Approximate values: calculated results with some random noise added.

For the monovacancy formation energy for $\mathrm{Va_{Ta}}$-mediated $\mathrm{Cr_{Ta}}$ diffusion in bcc Ta (Im$\bar{3}$m), the approximate r²SCAN value is about 3.6 eV.
Density functional theory with approximate r²SCAN puts the monovacancy formation energy for $\mathrm{Va_{Mo}}$-mediated $\mathrm{Ge_{Mo}}$ diffusion in bcc Mo (Im$\bar{3}$m) at 2.81 eV.
When $\mathrm{Va_{Ir}}$-mediated $\mathrm{Si_{Ir}}$ diffusion in fcc Ir (Fm$\bar{3}$m) is treated with approximate r²SCAN, the monovacancy formation energy is about 1.47 eV.
Based on approximate r²SCAN, the monovacancy formation energy for vacancy-mediated vanadium diffusion on the Al sublattice in fcc Al (Fm$\bar{3}$m) is estimated at about 0.79 eV.
The predicted monovacancy formation energy for Ti migration by the vacancy mechanism in Ta (Im-3m, bcc, on Ta's site, paired with a vacancy of Ta), using approximate r²SCAN, is about 3.11 eV.
Applied to $\mathrm{Va_{Ag}}$-mediated $\mathrm{Re_{Ag}}$ diffusion in fcc Ag (Fm$\bar{3}$m) (remark: The lowest form has the vacancy as far from the guest as the definition allows, so they may repel, and be kept together only by the definition), approximate r²SCAN gives the monovacancy formation energy as about 1.11 eV.
What does approximate r²SCAN give for the monovacancy formation energy of $\mathrm{Va_{Ru}}$-mediated $\mathrm{Pt_{Ru}}$ diffusion in hcp Ru (P6$_3$/mmc)? about 2.81 eV.
According to approximate r²SCAN, the monovacancy formation energy for $\mathrm{Va_{Nb}}$-mediated $\mathrm{W_{Nb}}$ diffusion in bcc Nb (Im$\bar{3}$m) equals 2.8 eV.
